Calculated results with some random noise added

The C–Si complex (CN–SiB) in zincblende boron nitride was studied in approximate HSE06, where its binding energy of the complex for EF = Ev + Eg/2 (positive = bound) equals 0.74 eV.
The As–O complex (As_{Si}–O_{i}) in α-quartz silica was studied in approximate HSE06, where its binding energy of the complex for As_{Si}^0 + O_{i}^-1 → (As_{Si}–O_{i})^-1 (positive = bound) equals 3.48 eV.
The Sr–Zr complex (SrHf–ZrHf) in hafnium oxide (Pca2_1, orthorhombic) was studied in approximate HSE06 (remark: the host may rearrange around Sr_Hf–Zr_Hf(+2); the host may rearrange around Sr_Hf(+2)), where its binding energy of the complex for Fermi level at the host's own trapped hole's level (positive = bound) equals 0.17 eV.
Within approximate HSE06, the Mg–Mn complex (MgGa–MnGa) in wurtzite gallium nitride (P6_3mc, hexagonal) is found to have a binding energy of the complex for Mg_{Ga}^-1 + Mn_{Ga}^0 → (Mg_{Ga}–Mn_{Ga})^-1 (positive = bound) of 0.05 eV.